Properties predicted by machine learning.

compound & theory & remark & separation work [J/m²] \\
\hline
film of AlInN₂ (010) (Pmc2₁) [wurtzite (10-10)] on Cu₃Al (001) (Pmmn) & ML-r2SCAN+rVV10 & this method failed a lab check & 2.3 \\